Surrogate-model predictions

- zinc-blende SiGe (F-43m), Ga on Si's site next to interstitial Fe, an ordered alloy: ML-HSE06 hybrid DFT complex binding energy (Ga_Si′ + Feᵢ• -> (Ga_Si–Feᵢ)×, > 0 is attractive) 0.41 eV
- wurtzite aluminium nitride (#186), Se_N-Mg_Al: ML-HSE06 hybrid DFT complex binding energy (neutral pair from neutral constituents, > 0 is attractive) 5.43 eV